Properties predicted by machine learning for possibly hypothetical materials (not calculations)

With ML-r2SCAN, we obtain for the (101) facet of AgLaPb4Se6 [I41/amd] an ionization potential (IP) of 4.79 eV.
With ML-r2SCAN+U, we obtain for Cu8MgO16Sn7 [I-4m2] a formation energy of -1.22 eV atom⁻¹.
Calculations on O8PbTiZr2 [I-42m] with ML-r2SCAN+U, with HSE06's ε∞ yield a low-frequency dielectric constant of 48.6.
With ML-HSE06+SOC, we obtain for the interface of InAs with Zn0.75Cd0.25Se0.25Te0.75 on InP(001) (remark: this method failed a lab check) a valence band discontinuity ΔEv (positive if higher in InAs) of 0.16 eV.
With ML-r2SCAN, we obtain for CrMnTa4 [P4/mmm] a shear modulus of elasticity of 90 GPa.
Calculations on the (001) facet of LaScTe3Y [P21/m] with ML-RPBE yield a S adsorption energy (RPBE) of -2.49 eV.
Calculations on orthorhombic Ru2Si(010) on orthorhombic antiperovskite Ba3GeO(010) with ML-r2SCAN+rVV10 (remark: this method failed a lab check) yield a work of separation of 1.54 J/m^2.
With ML-r2SCAN, we obtain for Ta4TiGe2B8 [Amm2] a direction-averaged coefficient of linear thermal expansion (CLTE) at 300 K of 6.4 10⁻⁶/K.